Machine-learning estimates, not calculations

Fm-3m Cs2GeF6(110) on Fm-3m SnTe(110) by ML-estimated r2SCAN+rVV10 → work of separation 0.26 J/m²
Pm-3m SmRh(100) on Pm-3n Nb3Sn(100) by ML-estimated r2SCAN+rVV10 → work of separation 4.29 J/m²
TaRu(101) covered by TaNi3(100) by ML-estimated r2SCAN+rVV10 → work of separation 5.1 J/m²
BaSiO3(001) covered by PtGe(011) by ML-estimated r2SCAN+rVV10 (remark: this method failed a lab check: work of separation) → work of separation 1 J/m²
ZrRh3(110) covered by Hf3AlN(001) by ML-estimated r2SCAN+rVV10 → work of separation 4.8 J/m²
CuAlS2(110) covered by HfB12(110) by ML-estimated r2SCAN+rVV10 (remark: this method failed a lab check: work of separation) → work of separation 2.08 J/m²
6H SiC(0001)A covered by Ba3Nb2O8(0001) by ML-estimated r2SCAN+rVV10 → work of separation 2.29 J/m²
BaSiO3(001) covered by Lu(0001) by ML-estimated r2SCAN+rVV10 (remark: this method failed a lab check: work of separation) → work of separation 1.18 J/m²
CoGe(110) covered by Pd(111) by ML-estimated r2SCAN+rVV10 → work of separation 3.61 J/m²
interface between Pb(111) and ZrSi2(001) by ML-estimated r2SCAN+rVV10 (remark: this method has passed no lab check, and failed one on pairs that react) → work of separation 1.25 J/m²
Pm-3n V3Sb(111) on P-3m1 NiTe2(0001) by ML-estimated r2SCAN+rVV10 → work of separation 2.72 J/m²
BaHBr(001) covered by Li(100) by ML-estimated r2SCAN+rVV10 (remark: this method failed a lab check: work of separation) → work of separation 0.24 J/m²
W2C(010) covered by LaMg3(111) by ML-estimated r2SCAN+rVV10 → work of separation 3.84 J/m²
CaZn2As2(0001) covered by BaMg2Sb2(0001) by ML-estimated r2SCAN+rVV10 → work of separation 0.92 J/m²
interface between Pt(111) and LiAlO2(100) by ML-estimated r2SCAN+rVV10 (remark: this method failed a lab check: a work of adhesion's change between two substrates) → work of separation 0.65 J/m²
K(111) covered by Ni(110) by ML-estimated r2SCAN+rVV10 → work of separation 1.18 J/m²
interface between Ir(001) and Y2Si2O7(111) by ML-estimated r2SCAN+rVV10 (remark: this method failed a lab check: a work of adhesion's change between two substrates) → work of separation 1.32 J/m²
Pnma BaCu2S2(100) on F-43m BeSe(100) by ML-estimated r2SCAN+rVV10 → work of separation 1.37 J/m²
LaH2(111) covered by Y2BiO2(101) by ML-estimated r2SCAN+rVV10 → work of separation 1.65 J/m²
BPO4(100) covered by In(001) by ML-estimated r2SCAN+rVV10 (remark: this method failed a lab check: work of separation) → work of separation 0.27 J/m²
F-43m BP(100) on P-421m AgYTe2(100) by ML-estimated r2SCAN+rVV10 → work of separation 1.46 J/m²
interface between Sb(0001) and TaB(111) by ML-estimated r2SCAN+rVV10 (remark: this method has passed no lab check, and failed one on pairs that react) → work of separation 1.48 J/m²
CaHBr(001) covered by LaRh2(111) by ML-estimated r2SCAN+rVV10 (remark: this method failed a lab check: work of separation) → work of separation 0.51 J/m²
Im-3m W(110) on P42/mnm CrO2(101) by ML-estimated r2SCAN+rVV10 → work of separation 3.53 J/m²